ML-r2SCAN predicts that Ba₉Ca₂Cu₃H₈Cl₁₇ (P31c) has an effective hole mass parallel to the ab plane of 13.5 m₀.

ML-r2SCAN predicts that La₈ZnIn₂ (C2/m) has an unscreened Drude ħω_p of 2.18 eV.